Surrogate-model predictions

We ran surrogate r2SCAN+rVV10 on a Ni3Se2(10-11)/Sr2PdO3(001) stack (remark: this method failed a lab check: work of separation) and found that its separation work is 0.5 J m⁻².